* amorphous Sb15Ge10Ag11Se64: ML-r²SCAN+rVV10 (remark: a learned potential made the glass) gravimetric density 5.2 g cm⁻³
* amorphous Si82Al18 oxynitride with 18% N: ML-r²SCAN+rVV10 (remark: a learned potential made the glass) gravimetric density 2.5 g cm⁻³
* a-Ta10.4Zn9Si8.3Sn6.9O65.4: ML-r²SCAN+rVV10 (remark: a learned potential made the glass) gravimetric density 5.8 g cm⁻³
* a-In15.3Mg12.3Zn7.7Ge7.2O57.4: ML-r²SCAN+rVV10 (remark: a learned potential made the glass) gravimetric density 5.3 g cm⁻³